# A fitted model's guesses

When GdAs$_2$ (P2$_1$/c, monoclinic) is calculated with ML-r²SCAN+rVV10, the predicted direct-gap volume deformation potential a$_V$ is 1.03 eV.
When Mg$_3$Ti$_2$In$_2$F$_{22}$ (Pm, monoclinic) is calculated with ML-r2SCAN, the predicted direct-gap volume deformation potential a$_V$ is -0.66 eV.
When alpha-terbium disilicate is calculated with ML-r2SCAN (remark: 4f levels left out), the predicted direct-gap volume deformation potential a$_V$ is -4.74 eV.
We ran ML-r2SCAN on RbAu(SO$_4$)$_2$ (P2$_1$/c, monoclinic) and found that its predicted direct-gap volume deformation potential a$_V$ is -0.01 eV.
When Sn2(BF4)F3 (P213) is calculated with ML-r2SCAN, the predicted direct-gap volume deformation potential a$_V$ is 0.59 eV.
When CsAu(IO$_3$)$_4$ (C2, monoclinic) is calculated with ML-r2SCAN, the predicted direct-gap volume deformation potential a$_V$ is -0.24 eV.
When Ag$_6$MgMo$_{10}$O$_{33}$ (P1, triclinic) is calculated with ML-r²SCAN+U, the predicted direct-gap volume deformation potential a$_V$ is 2.82 eV.
We ran ML-r2SCAN on SrPd(BO$_3$)$_2$ (R-3, rhombohedral) and found that its predicted direct-gap volume deformation potential a$_V$ is -2.34 eV.
When Sr$_2$La$_2$O$_5$ (C2/c, monoclinic) is calculated with ML-r2SCAN, the predicted direct-gap volume deformation potential a$_V$ is 0.46 eV.
We ran ML-r²SCAN+U on TiSn$_3$O$_6$ (P1, triclinic) and found that its predicted direct-gap volume deformation potential a$_V$ is 3.90 eV.
When C$_{10}$H$_{14}$Cl$_2$PdN$_2$O$_2$ (P-1, triclinic) is calculated with ML-r²SCAN+rVV10, the predicted direct-gap volume deformation potential a$_V$ is 0.43 eV.
When SrFeBi (F-43m, cubic) is calculated with ML-r2SCAN, the predicted direct-gap volume deformation potential a$_V$ is -0.01 eV.
When niobium pentoxide (Cm, monoclinic) is calculated with ML-r2SCAN, the predicted direct-gap volume deformation potential a$_V$ is -1.16 eV.
We ran ML-r2SCAN on Ca$_8$TaInN$_8$ (C2, monoclinic) and found that its predicted direct-gap volume deformation potential a$_V$ is -2.12 eV.
We ran ML-r²SCAN+rVV10 on lanthanum(III) telluride (Fddd, orthorhombic) and found that its predicted direct-gap volume deformation potential a$_V$ is 3.09 eV.
When MgSi$_4$O$_8$ (Cm, monoclinic) is calculated with ML-r²SCAN+U, the predicted direct-gap volume deformation potential a$_V$ is -1.04 eV.
When sodium perchlorate (F-43m, cubic) is calculated with ML-r2SCAN, the predicted direct-gap volume deformation potential a$_V$ is -2.12 eV.
When Ga5Ge5As2P3S5 (P2) is calculated with ML-r²SCAN+rVV10, the predicted direct-gap volume deformation potential a$_V$ is 0.61 eV.
When Li2MgF4 (Pbam) is calculated with ML-r²SCAN+rVV10, the predicted direct-gap volume deformation potential a$_V$ is -6.16 eV.
We ran ML-r²SCAN+rVV10 on cesium hexachlorotitanate (R-3, rhombohedral) and found that its predicted direct-gap volume deformation potential a$_V$ is 0.44 eV.
When ZnCdSeS (R3m) is calculated with ML-r²SCAN+rVV10, the predicted direct-gap volume deformation potential a$_V$ is -2.41 eV.
When Y$_2$ZrSe$_5$ (Cmcm, orthorhombic) is calculated with ML-r²SCAN+rVV10, the predicted direct-gap volume deformation potential a$_V$ is 2.22 eV.
We ran ML-r²SCAN+rVV10 on BaAuScTe3 (P21/m) and found that its predicted direct-gap volume deformation potential a$_V$ is 1.08 eV.
When AuCrSe$_2$ (R-3m, rhombohedral) is calculated with ML-r2SCAN, the predicted direct-gap volume deformation potential a$_V$ is 0.42 eV.